Within ML-HSE06 hybrid DFT, ZrSnLaSrO$_4$N$_2$ (P2$_1$, No. 4) is found to have a formation enthalpy of -2.19 eV atom⁻¹.

Ta$_3$Hf$_2$Si$_4$ (P2$_1$/c, No. 14) was studied in ML-r2SCAN meta-GGA, where its formation enthalpy equals -0.79 eV atom⁻¹.

Within ML-r2SCAN+rVV10, RaSrSi$_{10}$Sn$_2$Se$_2$ (C2, No. 5) is found to have a formation enthalpy of -0.38 eV atom⁻¹.

Within ML-r2SCAN+rVV10, AsBSe2 (R-3m) is found to have a formation enthalpy of 0.06 eV atom⁻¹.

Ta3V2Fe6Co (Fm-3m) was studied in ML-r2SCAN meta-GGA, where its formation enthalpy equals -0.05 eV atom⁻¹.

Lu$_2$CeSi$_2$N (P4/mmm, No. 123) was studied in ML-r2SCAN meta-GGA, where its formation enthalpy equals -1.10 eV atom⁻¹.

K3Cr6Co3Se6O34 (P21) was studied in ML-r2SCAN+U, where its formation enthalpy equals -1.50 eV atom⁻¹.

Within ML-r2SCAN meta-GGA, MnPt2Sr7 (I4/mmm) is found to have a formation enthalpy of -0.36 eV atom⁻¹.